ML-r2SCAN predicts that SrLaRu2Pt4 (R-3m) has a bulk modulus of elasticity of 133 GPa. ML-r2SCAN+rVV10 predicts that ZnRh₂Au₄ (Fd3̄m, cubic) has a F_vib(50 K) of 21.1 meV atom⁻¹. ML-r2SCAN gives Mg₃Pd₃Sn (Cmmm, orthorhombic) a N(EF) including spin-orbit coupling of 0.352 per eV per atom. ML-r2SCAN gives Ti₂GeN₄ (Fd3̄m, cubic) an E_coh of 5.72 eV/atom. ML-r2SCAN+rVV10 gives Tl(0001) on top of orthorhombic perovskite-structured CaTiO₃(100) (remark: this method failed a lab check) a min(W_sep, 2γ_metal) of 0.52 J m⁻². ML-r2SCAN predicts that Sr₂Y₃Mg (Cmmm, orthorhombic) has a product of resistivity and mean free path of 39.1 ×10⁻¹⁶ Ω m². ML-r2SCAN+rVV10 gives Os(0001) on top of TiO₂(101) (rutile type) (remark: this method failed a lab check) a wetting angle of 123 °. ML-r2SCAN gives BaPdSc₅ (P4/mmm, tetragonal) a lowest plasmon frequency of 10.9 eV. ML-r2SCAN predicts that Pt4Si (Ccce) has a maximum ρλ over the transport axes of 14.2 ×10⁻¹⁶ Ω m². ML-r2SCAN predicts that ZrB₆ (Pm3̄m, cubic) has a CIELAB lightness of 61.3. ML-r2SCAN gives SrSn₆N₈ (Imm2, orthorhombic) a hole effective mass along [001] of 2.28 m_0. ML-r2SCAN gives Si₂Ir₂Ga (C2/c, monoclinic) a lowest of the three principal unscreened plasma energies of 2.08 eV.